Estimated by a model fitted to DFT

[surrogate HSE06 hybrid DFT] 4H-silicon carbide, silicon-on-carbon antisite next to a magnesium-on-silicon substitution (remark: shallow levels aren't counted): (-/0) acceptor level above the valence band = 1.39 eV
[estimated HSE06 hybrid DFT] HfO2 (Pca21), Sc on Hf's site next to Si on Hf's site (remark: shallow levels aren't counted): (-/0) acceptor level above the valence band = 1.13 eV